Surrogate-model predictions for known or invented materials.

ML-HSE06 predicts that NaLuTi2O6 [Pmc2_1] has a linear birefringence of 0.065.
ML-r²SCAN+rVV10 predicts that Ta2O5-ZnO-In2O3 glass (37.4 mol% ZnO and 8.9 mol% In2O3, balance Ta2O5) (remark: a learned potential made the glass) has an average cation coordination of 5.43.
ML-r²SCAN+rVV10 predicts that C3H9Al3YO14P3 [Cc] has a C66 of 37.7 GPa.
ML-r²SCAN shifted to the HSE06 gap gives K3TlRhO4 [C2/c] a birefringence at 589 nm of 0.83.
ML-r²SCAN predicts that La4MnOSe6 [P63mc] has a minimum lattice thermal conductivity of 0.551 W/(m K).
ML-r²SCAN predicts that Mg4Al4SbP3 [P1] has a universal elastic anisotropy index of 0.36.
ML-r²SCAN predicts that Ag2Eu5Sn3 [P4/mmm] has a net spin moment of 0.769 μB per atom.
ML-r²SCAN+rVV10 shifted to the HSE06 gap gives CaLa2Se4 [Cmcm] a direct optical absorption onset E_onset at 1 μm⁻¹ of 2.50 eV.
ML-r²SCAN+rVV10 shifted to the HSE06 gap gives C12H11IO4Bi [P-1] a birefringence in the long-wavelength limit of 0.27.
ML-r²SCAN predicts that Y2Ag2Co3 [C2/m] has a reflectivity at 633 nm of 55.7 %.
ML-r²SCAN+rVV10 gives Cs2HfIBr5 [P-1] a F_vib(50 K) of 13.4 meV per atom.
ML-r²SCAN predicts that Gd2Ho4S3O18(310) [C2/c] (from the bulk band edges) (remark: 4f levels left out) has an electron affinity of 2.27 eV.
ML-r²SCAN predicts that Zn2Ga5Al4 [P-1] has a volume per atom of 16.7 Å^3/atom.
ML-r²SCAN gives CsAl(GaH4)4 [Fddd] an energy separation ΔE to the next valence band of 0.009 eV.
ML-r²SCAN predicts that Er4Ni4SbP7 [R-3m] has a C33 of 190 GPa.
ML-r²SCAN predicts that W6Nb5V3B8C8 [Cm] has a mass density of 10.4 g/cm3.